Estimates for ideal, clean interfaces

{"compound": "CoAl(110) on TiN(110) (rock salt structure)", "method": "estimated r2SCAN+rVV10", "remark": "this method has passed no lab check, and failed one on pairs that react", "reversible work per unit area to separate the interface into two free surfaces [J m-2]": 3.09}
{"compound": "film of orthorhombic SrBi2Ta2O9(100) on tetragonal ZnSnP2(100)", "method": "estimated r2SCAN+rVV10", "work per unit area to separate the interface into two free surfaces [J m-2]": 1.26}
{"compound": "film of cubic Ir(111) on CsCl-type YbIn(111)", "method": "estimated r2SCAN+rVV10", "work per unit area to separate the interface into two free surfaces [J m-2]": 3.35}
{"compound": "film of L12 NbRh3(110) on hexagonal K3Bi(0001)", "method": "estimated r2SCAN+rVV10", "remark": "this method failed a lab check: work of separation", "work per unit area to separate the interface into two free surfaces [J m-2]": 1.61}